At the ML-r2SCAN+U level, As4 Bi1 Mn1 O10 Tl1 in R3c, no. 161 (absolute temperature 300 K) shows a frequency below which heat is carried (50%) of 28.1 cm-1.

At the ML-r2SCAN+rVV10 level, Al1 Mg3 Sb3 in Cmce, no. 64 (absolute temperature 300 K) shows a frequency below which heat is carried (50%) of 30.6 cm-1.

At the ML-DFT-r2SCAN level, Na2MgNb4O8 in P2/m (at 300 K) shows a frequency below which heat is carried (50%) of 121 cm-1.

According to ML-DFT-r2SCAN, Ca8 F1 P5 in I-4, no. 82 (absolute temperature 300 K) has a frequency below which heat is carried (50%) of 65.3 cm-1.

According to ML-DFT-r2SCAN, Br1 Ca8 P5 in I-4, no. 82 (absolute temperature 300 K) has a frequency below which heat is carried (50%) of 62.1 cm-1.

According to ML-r2SCAN+rVV10, Cl1 N1 Zr1 in Pmmn, no. 59 (absolute temperature 300 K) has a frequency below which heat is carried (50%) of 88.1 cm-1.

According to ML-r2SCAN+U, Co2 O5 Zn1 in C2/m, no. 12 (absolute temperature 300 K) has a frequency below which heat is carried (50%) of 74.4 cm-1.

According to ML-DFT-r2SCAN, Nb1 O6 Ra2 Y1 in Fm-3m, no. 225 (absolute temperature 300 K) has a frequency below which heat is carried (50%) of 84.1 cm-1.